# Machine-learning estimates (not first-principles results)

Within ML-r2SCAN meta-GGA, SrLaAu2P2 [P63/mmc] is found to have a volume-normalized absorption cross section of a small nanosphere in water (400–700 nm) of 12.6 μm²/μm³.
Y2In3CoRh8Au4 [P-3c1] was studied in ML-r2SCAN meta-GGA, where its volume-normalized absorption cross section of a small nanosphere in water (400–700 nm) equals 16.4 μm²/μm³.
Within ML-r2SCAN+rVV10, intermetallic LaHgBi2 [P4/nmm] is found to have a volume-normalized absorption cross section of a small nanosphere in water (400–700 nm) of 12.6 μm²/μm³.
intermetallic Ba4Ca3 [I4/mmm] was studied in ML-r2SCAN meta-GGA, where its volume-normalized absorption cross section of a small nanosphere in water (400–700 nm) equals 57.1 μm²/μm³.
Within ML-r2SCAN meta-GGA, intermetallic Pt2AuAl [I4/mcm] is found to have a volume-normalized absorption cross section of a small nanosphere in water (400–700 nm) of 15.4 μm²/μm³.
Within ML-r2SCAN meta-GGA, intermetallic Mg3PtAl3 [C2/m] is found to have a volume-normalized absorption cross section of a small nanosphere in water (400–700 nm) of 12.4 μm²/μm³.
intermetallic HoZn [Pm-3m] was studied in ML-r2SCAN meta-GGA, where its volume-normalized absorption cross section of a small nanosphere in water (400–700 nm) equals 15.4 μm²/μm³.
Ti3Ir5B2 [P4/mbm] was studied in ML-r2SCAN meta-GGA, where its volume-normalized absorption cross section of a small nanosphere in water (400–700 nm) equals 7.52 μm²/μm³.
Within ML-r2SCAN meta-GGA, intermetallic Mg8Cu2Ag [C2/m] is found to have a volume-normalized absorption cross section of a small nanosphere in water (400–700 nm) of 9.0 μm²/μm³.
Within ML-r2SCAN meta-GGA, intermetallic Mn15ZnAl4 [Pmn21] is found to have a volume-normalized absorption cross section of a small nanosphere in water (400–700 nm) of 14.8 μm²/μm³.
Sr2Zn4In3Pt4Au3 [P-4m2] was studied in ML-r2SCAN meta-GGA, where its volume-normalized absorption cross section of a small nanosphere in water (400–700 nm) equals 24.8 μm²/μm³.
Within ML-r2SCAN meta-GGA, intermetallic CrRuIrGa [P-1] is found to have a volume-normalized absorption cross section of a small nanosphere in water (400–700 nm) of 8.47 μm²/μm³.
LuIn4Te8Au2 [Cm] was studied in ML-r2SCAN meta-GGA, where its volume-normalized absorption cross section of a small nanosphere in water (400–700 nm) equals 7.33 μm²/μm³.
Within ML-r2SCAN meta-GGA, intermetallic Ru6ZnTi5 [Immm] is found to have a volume-normalized absorption cross section of a small nanosphere in water (400–700 nm) of 6.52 μm²/μm³.
Within ML-r2SCAN meta-GGA, CaMg4Cu2 [P42/mnm] is found to have a volume-normalized absorption cross section of a small nanosphere in water (400–700 nm) of 16.4 μm²/μm³.
SrGeC [P4/nmm] was studied in ML-r2SCAN meta-GGA, where its volume-normalized absorption cross section of a small nanosphere in water (400–700 nm) equals 34.5 μm²/μm³.
Y2GeSb3 [Imm2] was studied in ML-r2SCAN meta-GGA, where its volume-normalized absorption cross section of a small nanosphere in water (400–700 nm) equals 13.3 μm²/μm³.
Within ML-r2SCAN meta-GGA, intermetallic SrRh2Ga [Pnma] is found to have a volume-normalized absorption cross section of a small nanosphere in water (400–700 nm) of 18.1 μm²/μm³.
La3Mg3Ni4PdRuPb [Cm] was studied in ML-r2SCAN meta-GGA, where its volume-normalized absorption cross section of a small nanosphere in water (400–700 nm) equals 16.2 μm²/μm³.
intermetallic TaZnAgMo [Cmmm] was studied in ML-r2SCAN meta-GGA, where its volume-normalized absorption cross section of a small nanosphere in water (400–700 nm) equals 11.5 μm²/μm³.
intermetallic LaIrGa4Zn2 [P4/mmm] was studied in ML-r2SCAN meta-GGA, where its volume-normalized absorption cross section of a small nanosphere in water (400–700 nm) equals 15.6 μm²/μm³.
the platinum sulfide Pt3S2 [I213] was studied in ML-r2SCAN+rVV10, where its volume-normalized absorption cross section of a small nanosphere in water (400–700 nm) equals 17.4 μm²/μm³.
Within ML-r2SCAN meta-GGA, intermetallic ScZrPdIn [P4mm] is found to have a volume-normalized absorption cross section of a small nanosphere in water (400–700 nm) of 17.2 μm²/μm³.
Ba2Ti4Ge3As [P-4m2] was studied in ML-r2SCAN meta-GGA, where its volume-normalized absorption cross section of a small nanosphere in water (400–700 nm) equals 14.7 μm²/μm³.